Machine-learning estimates, not calculations

| Compound | Method | Remark | Result |
|---|---|---|---|
| cubic ZrN (100) on rhombohedral Y₂C (0001) | surrogate r2SCAN+rVV10 | - | work of separation per unit area 1.7 J m⁻² |
| cubic LaNi₂ (111) on cubic BaS (100) | surrogate r2SCAN+rVV10 | this method failed a lab check: work of separation | work of separation per unit area 1 J m⁻² |
| cubic NbC (100) on hexagonal PdTe (0001) | surrogate r2SCAN+rVV10 | - | work of separation per unit area 1.9 J m⁻² |
| hexagonal Cr₂AlC (0001) on tetragonal Na₂HgO₂ (001) | surrogate r2SCAN+rVV10 | this method failed a lab check: work of separation | work of separation per unit area 0.6 J m⁻² |
| fcc Ag (110) on cubic ScPdSb (110) | surrogate r2SCAN+rVV10 | this method failed a lab check: work of separation | work of separation per unit area 1.7 J m⁻² |
| P-6m2 NbN(10-10) on I4/m Ta4N5(100) | surrogate r2SCAN+rVV10 | - | work of separation per unit area 2.2 J m⁻² |
| tetragonal ZnSnP₂ (110) on orthorhombic PbZrO₃ (100) | surrogate r2SCAN+rVV10 | - | work of separation per unit area 0.8 J m⁻² |
| rhombohedral RbHoSe₂ (101̄1) on trigonal CaMg₂Bi₂ (0001) | surrogate r2SCAN+rVV10 | - | work of separation per unit area 0.5 J m⁻² |
| tetragonal Co₂B (101) on hexagonal LaZn₅ (101̄0) | surrogate r2SCAN+rVV10 | - | work of separation per unit area 3.4 J m⁻² |
| cubic LuS (100) on fcc Rh (110) | surrogate r2SCAN+rVV10 | - | work of separation per unit area 3.6 J m⁻² |
| cubic LuRh₂ (111) on fcc Rh (110) | surrogate r2SCAN+rVV10 | - | work of separation per unit area 4.3 J m⁻² |
| NiAl (110)/Y₂Si₂O₇ (110) (thortveitite type) interface | surrogate r2SCAN+rVV10 | this method failed a lab check: a work of adhesion's change between two substrates | interface separation energy 1 J m⁻² |
| Im-3m Mo(110) on Fd-3m Si(111) | surrogate r2SCAN+rVV10 | this method failed a lab check: work of separation | work of separation per unit area 3.8 J m⁻² |
| monoclinic Pd₇Se₂ (001) on orthorhombic YGe₃ (010) | surrogate r2SCAN+rVV10 | - | work of separation per unit area 3.7 J m⁻² |
| B2 HoMg (100) on orthorhombic Ca₂Ga₂O₅ (110) | surrogate r2SCAN+rVV10 | this method failed a lab check: work of separation | work of separation per unit area 2.4 J m⁻² |
| P-31m Ta2N(0001) on P63/mmc C(0001) | surrogate r2SCAN+rVV10 | - | work of separation per unit area 1.4 J m⁻² |
| tetragonal TlInTe₂ (110) on rhombohedral CsICl₂ (011̄2) | surrogate r2SCAN+rVV10 | - | work of separation per unit area 0.3 J m⁻² |
| fcc Ag (100) on orthorhombic Ca₂Si (001) | surrogate r2SCAN+rVV10 | this method failed a lab check: work of separation | work of separation per unit area 1.5 J m⁻² |
| C15 NdPt₂ (111) on cubic YH₂ (111) | surrogate r2SCAN+rVV10 | - | work of separation per unit area 2 J m⁻² |
| Pnma IrGe(001) on P-6m2 MoP(10-10) | surrogate r2SCAN+rVV10 | - | work of separation per unit area 2.2 J m⁻² |
| Pm-3m HfRu(110) on I4/mmm TaNi2(112) | surrogate r2SCAN+rVV10 | - | work of separation per unit area 4.4 J m⁻² |
| cubic TaC (100) on hexagonal YCu₅ (101̄0) | surrogate r2SCAN+rVV10 | - | work of separation per unit area 2.6 J m⁻² |
| cubic Nb₃Sn (110) on hexagonal LiO (112̄0) | surrogate r2SCAN+rVV10 | this method failed a lab check: work of separation | work of separation per unit area 6.8 J m⁻² |
| rhombohedral Y₂C (0001) on rhombohedral Ba₃As₂O₈ (0001) | surrogate r2SCAN+rVV10 | this method failed a lab check: work of separation | work of separation per unit area 0.5 J m⁻² |
| P-43m Cu3NbSe4(100) on R-3m LiCoO2(10-14) | surrogate r2SCAN+rVV10 | - | work of separation per unit area 0.9 J m⁻² |
| cubic Nb₃Pt (110) on kesterite Cu₂ZnSnS₄ (100) | surrogate r2SCAN+rVV10 | this method failed a lab check: work of separation | work of separation per unit area 3.1 J m⁻² |
| cubic LaMg (100) on cubic BP (100) | surrogate r2SCAN+rVV10 | this method failed a lab check: work of separation | work of separation per unit area 3.2 J m⁻² |
| hexagonal AuSn (101̄1) on cubic CoGa (110) | surrogate r2SCAN+rVV10 | - | work of separation per unit area 2.2 J m⁻² |
| cubic SiGe (110) on tetragonal CdZnTe₂ (100) [zincblende (110)] | surrogate r2SCAN+rVV10 | - | work of separation per unit area 1.1 J m⁻² |
| C15 NdMg₂ (111) on tetragonal CoSn₂ (110) | surrogate r2SCAN+rVV10 | - | work of separation per unit area 2.5 J m⁻² |
| Fm-3m Ir(111) on Pm-3m HoRh(111) | surrogate r2SCAN+rVV10 | - | work of separation per unit area 4.2 J m⁻² |
| rhombohedral KYS₂ (101̄4) on orthorhombic OsP₂ (101) | surrogate r2SCAN+rVV10 | - | work of separation per unit area 0.9 J m⁻² |